Output of a DFT surrogate for real and hypothetical materials (not first-principles results)

crystal; symmetry; method; optical polarizability [Å³ per formula unit]
cadmium ruthenium oxide Cd2Ru2O7; #227; ML-r²SCAN and HSE06; 24
vanadium tungsten oxide VWO4; #131; ML-r²SCAN+U+rVV10 and HSE06; 10
lithium thulium telluride LiTmTe2; #166; ML-r²SCAN+rVV10 and HSE06; 18
silver monoxide; #14; ML-r²SCAN; 5.5
yttrium titanium tantalate; #102; ML-HSE; 14
strontium phosphide SrP; #12; ML-HSE; 10
Sr4TaFe2RuPb4O16; #5; ML-r²SCAN+U and HSE06; 57
NdTiNpO6; P-31c; ML-HSE; 16
ZnIn2TeS3; #1; ML-HSE; 28
B2GeO4(OH)2; #1; ML-HSE; 9
mercury zinc selenide HgZnSe2; #33; ML-HSE; 17
hafnium zirconium sulfide HfZr2S6; #12; ML-HSE; 33
sodium fluoride; #186; ML-r²SCAN; 2.5
Ba5HfIn3CoSe8S3; #11; ML-r²SCAN and PBEsol+U; 80
BaMn2(PO4)2; #147; ML-r²SCAN+U and HSE06; 16
radium gold lanthanum oxide Ra2AuLaO5; #74; ML-HSE; 21
Sr3CO5; P4/ncc; ML-r²SCAN; 13
NaHF2; R-3m; ML-HSE; 2.5
CrCoSeO6; #149; ML-HSE; 12
Sr2Al2O5; Imma; ML-HSE; 11
sodium rhodanide; #62; ML-HSE; 6.4
gold dysprosium sulfide AuDyS2; #148; ML-HSE; 14
CoNb3(PO4)6; #1; ML-HSE; 48
MgZrNi2Sb2; I-42d; ML-r²SCAN; 23
BeFeTi(PO4)3; #1; ML-HSE; 22
magnesium zinc cadmium oxide Mg9Zn3Cd4O16; #16; ML-HSE; 37
Co3OF5; P-1; ML-HSE; 11
rubidium bismuth copper fluoride Rb2BiCu3F11; #8; ML-HSE; 20
samarium gadolinium niobium oxide Sm6Gd3NbO16; #16; ML-r²SCAN and PBEsol; 50
Na5Cr5O13; P-1; ML-PBEsol+U; 37
GeSb2O5; #36; ML-HSE; 14
SrCaZnPN; #8; ML-r²SCAN; 16